Properties predicted by machine learning for real and hypothetical materials

At the ML-r²SCAN+U shifted to the HSE06 gap level, Ba3Fe3Ge2NbO14 [P321] shows a double refraction at long wavelengths of 0.049.
At the ML-r²SCAN shifted to the HSE06 gap level, Ho(CH3ON)2(HCO2)3 [C2] shows a double refraction at long wavelengths of 0.050.
At the ML-r²SCAN shifted to the HSE06 gap level, BaBrH3Sr [P3m1] shows a double refraction at long wavelengths of 0.050.
At the ML-r²SCAN+rVV10 shifted to the HSE06 gap level, GeS [Imm2] shows a double refraction at long wavelengths of 0.29.
At the ML-r²SCAN+U shifted to the HSE06 gap level, FeMnO6Sn2 [R3] shows a double refraction at long wavelengths of 0.061.
According to ML-r²SCAN+U shifted to the HSE06 gap, LiMn(SnO3)2 [P-1] has a double refraction at long wavelengths of 0.136.
At the ML-r²SCAN shifted to the HSE06 gap level, Yb(IO3)3 [P21/c] shows a double refraction at long wavelengths of 0.079.
At the ML-r²SCAN+rVV10 shifted to the HSE06 gap level, Pb2Pr2S5 [P-3m1] shows a double refraction at long wavelengths of 0.061.
At the ML-r²SCAN+rVV10 shifted to the HSE06 gap level, InP2Rb3Se6 [Pna2_1] shows a double refraction at long wavelengths of 0.125.
At the ML-r²SCAN shifted to the HSE06 gap level, C6KMnN6U2 [P2_1/c] shows a double refraction at long wavelengths of 0.104.
According to ML-r²SCAN+U shifted to the HSE06 gap, RbMoO(PO4)S [P4/nmm] has a double refraction at long wavelengths of 0.136.
According to ML-r²SCAN+U shifted to the HSE06 gap, Co2F8GaMg [Cmmm] has a double refraction at long wavelengths of 0.035.
According to ML-r²SCAN+rVV10 shifted to the HSE06 gap, S3Th [Cmcm] has a double refraction at long wavelengths of 0.29.
According to ML-r²SCAN shifted to the HSE06 gap, Be3GePN5 [Pna21] has a double refraction at long wavelengths of 0.036.
According to ML-r²SCAN shifted to the HSE06 gap, As2BaO6 [P6_3/mcm] has a double refraction at long wavelengths of 0.031.
According to ML-r²SCAN+U shifted to the HSE06 gap, BaNd2O4 [Cmce] has a double refraction at long wavelengths of 0.035.
According to ML-r²SCAN+rVV10 shifted to the HSE06 gap, Bi2Ge2S7 [P1] has a double refraction at long wavelengths of 0.135.
According to ML-r²SCAN+U+rVV10 shifted to the HSE06 gap, MoO8Se2 [P-1] has a double refraction at long wavelengths of 0.265.
According to ML-r²SCAN+rVV10 shifted to the HSE06 gap, GaSe3Y [Ama2] has a double refraction at long wavelengths of 0.148.
At the ML-r²SCAN shifted to the HSE06 gap level, O6SbSr2Y [R-3] shows a double refraction at long wavelengths of 0.0195.
According to ML-r²SCAN+U shifted to the HSE06 gap, Cr(H2PO4)3 [R-3c] has a double refraction at long wavelengths of 0.031.
According to ML-r²SCAN+rVV10 shifted to the HSE06 gap, Be2Cl13Cs2Na2Rb [P-1] has a double refraction at long wavelengths of 0.249.
At the ML-r²SCAN+rVV10 shifted to the HSE06 gap level, Ag2Cl6CsIn [R3] shows a double refraction at long wavelengths of 0.0063.
At the ML-r²SCAN shifted to the HSE06 gap level, SrNb6O16 [Cm] shows a double refraction at long wavelengths of 0.082.